Rough figures, taken from calculations and perturbed at random

approximate r2SCAN run on ZrO2 (P21/c), Al migration by the vacancy mechanism, monoclinic, on Zr's site, paired with a vacancy of Zr, charge -5 (remark: The guest and the vacancy have formal charges of one sign, so they may repel, and be kept together only by the definition) finished: migration barrier height along [0 0 1] = 2.13 eV
approximate HSE06 run on cubic diamond (carbon), substitutional arsenic atom paired with a substitutional phosphorus atom (remark: As_C–P_C(-1) has rearranged away from the named sites; the host may rearrange around As_C–P_C(-1); As_C–P_C(-2) has rearranged away from the named sites; the host may rearrange around As_C–P_C(-2)) finished: (2-/1-) CTL above the VBM = 5.42 eV
approximate HSE06 run on o-hafnium(IV) oxide (Pca21), titanium substitutional on hafnium paired with an interstitial hydrogen atom finished: (1+/2+) CTL below the CBM = 5.38 eV
approximate HSE06 run on wurtzite AlN (P63mc), Mg on Al's site next to Sc on Al's site finished: complex binding energy ((Mg_Al-Sc_Al) (q = 0) from Mg_Al (q = 0) + Sc_Al (q = 0), energy cost of separating the pair) = -0.09 eV
approximate r2SCAN run on 4H-carborundum, Mn_i diffusion, +2 charge state, unpaired electrons: 5 finished: migration energy in the (0 0 1) plane = 2.2 eV
approximate HSE06 run on h-BN (P63/mmc), Be on B's site next to a vacancy of B (remark: Be_B–v_B(-3) may not be converged; Be_B–v_B can rearrange into a lower defect) finished: (3-/2-) CTL above the VBM = 4.7 eV
approximate HSE06 run on HfZrO4 (Pc), La on Hf's site next to Sr on Hf's site, an ordered alloy finished: complex binding energy (E_F at midgap, energy cost of separating the pair) = -0.51 eV
approximate HSE06 run on wurtzite GaN (P63mc), C on N's site next to interstitial F (remark: C_N–F_i(+1) can rearrange into a lower defect; the host may rearrange around C_N–F_i(+1); C_N–F_i can rearrange into a lower defect) finished: (0/1+) CTL above the VBM = 1.51 eV
approximate r2SCAN run on GeO2 (P3121), He migration by the interstitial mechanism, α-quartz, charge 0 finished: migration barrier height along [0 0 1] = 0.17 eV
approximate HSE06 run on cubic diindium trioxide, zinc substitutional on indium paired with a vacant indium site (remark: the host may rearrange around Zn_In–v_In(+1); the host may rearrange around Zn_In–v_In(0)) finished: (0/1+) CTL above the VBM = 0.6 eV
approximate HSE06 run on cubic yttrium sesquioxide (Ia-3), germanium substitutional on yttrium finished: (1-/1+) CTL above the VBM = 3.71 eV
approximate HSE06 run on sapphire (aluminum(III) oxide), zinc substitutional on aluminum paired with a vacant aluminum site (remark: Zn_Al–v_Al can rearrange into a lower defect) finished: (2-/1-) CTL above the VBM = 1.77 eV
approximate HSE06 run on elemental silicon, substitutional arsenic atom paired with a substitutional zinc atom finished: (0/1+) CTL above the VBM = 0.09 eV
approximate HSE06 run on anatase titanium(IV) oxide, vacancy-assisted diffusion of substitutional yttrium on titanium sites, -5 charge state (remark: The guest and the vacancy have formal charges of one sign, so they may repel, and be kept together only by the definition) finished: migration barrier height along [0 1 0] = 2.4 eV
approximate HSE06 run on germanium, substitutional nitrogen atom paired with an interstitial hydrogen atom finished: complex binding energy (neutral pair from neutral constituents, energy cost of separating the pair) = 2.3 eV
approximate HSE06 run on α-quartz SiO2 (P3221), C on O's site next to a vacancy of O (remark: C_O–v_O(+2) has rearranged away from the named sites; the host may rearrange around C_O–v_O(+2); a lower state of C_O–v_O(+2) may be missing; C_O–v_O(+2) may not be converged; C_O–v_O(+1) has rearranged away from the named sites) finished: (1+/2+) CTL above the VBM = 1.53 eV
approximate HSE06 run on CuAu-I ordered GaInAs2, tin substitutional on indium paired with an interstitial hydrogen atom, ordered alloy structure finished: (0/2+) CTL above the VBM = 0.06 eV
approximate HSE06 run on indium monophosphide, nitrogen substitutional on phosphorus paired with a vacant indium site (remark: N_P–v_In can rearrange into a lower defect) finished: (3-/2-) CTL above the VBM = 0.85 eV
approximate HSE06 run on ZnTe (F-43m), vacancy of Te next to a vacancy of Zn (remark: v_Te can rearrange into a lower defect) finished: complex binding energy (neutral pair from neutral constituents, energy cost of separating the pair) = 3.13 eV
approximate r2SCAN run on rhombohedral lithium metatantalate, Zn_i diffusion, +2 charge state finished: migration energy in the (0 0 1) plane = 2.21 eV
approximate HSE06 run on cubic boron monoarsenide (F-43m), arsenic antisite on the boron site paired with a vacant boron site finished: (1-/0) CTL above the VBM = 0.47 eV
approximate HSE06 run on cadmium(II) telluride, phosphorus substitutional on tellurium paired with a phosphorus substitutional on tellurium (remark: a lower state of P_Te–P_Te(+1) may be missing; the host may rearrange around P_Te(+1)) finished: complex binding energy ((P_Te-P_Te) (q = +1) from P_Te (q = -1) + P_Te (q = +1) + h⁺, energy cost of separating the pair) = 1.1 eV
approximate r2SCAN run on ordered crystalline indium gallium zinc oxide, Sb_i diffusion, +3 charge state (remark: In r2SCAN a form with the displaced host atom further from the guest, or the host further rearranged, lies up to 0.3 eV below the lowest compact form) finished: migration barrier height along [0 1 0] = 1.51 eV
approximate r2SCAN run on fluorite-type cobalt disilicide, vacancy-assisted diffusion of substitutional tungsten on cobalt sites finished: migration barrier in all three dimensions = 3.11 eV
approximate HSE06 run on gallium monoarsenide, arsenic antisite on the gallium site paired with a magnesium substitutional on gallium finished: complex binding energy ((As_Ga-Mg_Ga) (q = -1) from As_Ga (q = 0) + Mg_Ga (q = -1), energy cost of separating the pair) = 0.34 eV
approximate HSE06 run on zircon-type ZrSiO4, vacant zirconium site paired with an interstitial hydrogen atom (remark: the host may rearrange around v_Zr–H_i(+1)) finished: (1-/1+) CTL below the CBM = 4.99 eV
approximate HSE06 run on zinc blende SiGe, antimony substitutional on silicon paired with a vacant germanium site, ordered alloy structure (remark: Sb_Si–v_Ge(-2) can rearrange into a lower defect; Sb_Si–v_Ge can rearrange into a lower defect; v_Ge(-3) can rearrange into a lower defect) finished: complex binding energy ((Sb_Si-Va_Ge) (q = -2) from Sb_Si (q = +1) + Va_Ge (q = -3), energy cost of separating the pair) = 1.83 eV
approximate HSE06 run on beta-gallium sesquioxide (C2/m), zirconium substitutional on gallium paired with a zirconium substitutional on gallium finished: complex binding energy ((Zr_Ga-Zr_Ga) (q = +2) from Zr_Ga (q = +1) + Zr_Ga (q = +1), energy cost of separating the pair) = -0.53 eV
approximate r2SCAN run on tetragonal tin(II) oxide, Cr_i diffusion, neutral, unpaired electrons: 2 (remark: At the lowest form or the saddle a carrier is only weakly bound, and spreads over much of the supercell; If the spin changes on the way, to 4 unpaired electrons, the barrier in r2SCAN in the smaller cell could be as low as 1.52 eV) finished: migration energy in the (0 0 1) plane = 1.83 eV
approximate HSE06 run on 2H-moly disulfide, nitrogen substitutional on sulfur paired with an oxygen substitutional on sulfur (remark: N_S–O_S(0) has its parts in two layers) finished: complex binding energy (neutral pair from neutral constituents, energy cost of separating the pair) = -0.04 eV
approximate HSE06 run on rhombohedral lanthanum aluminium oxide (R-3c), hafnium substitutional on aluminum paired with a strontium substitutional on lanthanum finished: complex binding energy ((Hf_Al-Sr_La) (q = +1) from Hf_Al (q = +1) + Sr_La (q = 0), energy cost of separating the pair) = -0.29 eV
approximate HSE06 run on zircon-type hafnium(IV) silicate, oxygen–silicon divacancy (remark: the host may rearrange around v_O–v_Si(+1); v_O–v_Si can rearrange into a lower defect) finished: (2-/1+) CTL above the VBM = 2.36 eV